{"formula": "Zn3WCo4", "sg": "Pm", "xc": "ML-r2SCAN", "Poisson coefficient": 0.290}
{"formula": "tetragonal Hf4P5", "sg": "#87", "xc": "ML-r2SCAN", "Poisson coefficient": 0.242}
{"formula": "LiNiPdS8O", "sg": "I-4m2", "xc": "ML-r²SCAN+rVV10", "Poisson coefficient": 0.296}
{"formula": "NiGaCrO4", "sg": "Imma", "xc": "ML-r²SCAN+U", "Poisson coefficient": 0.313}
{"formula": "triclinic Li7Zn14InGa10Se33", "sg": "#2", "xc": "ML-r2SCAN", "Poisson coefficient": 0.288}
{"formula": "orthorhombic LiBa3RhO6", "sg": "#29", "xc": "ML-r2SCAN", "Poisson coefficient": 0.299}
{"formula": "Ba2AsN2", "sg": "C2/m", "xc": "ML-r2SCAN", "Poisson coefficient": 0.290}
{"formula": "rhombohedral La4MnGeO9", "sg": "#160", "xc": "ML-r2SCAN", "Poisson coefficient": 0.337}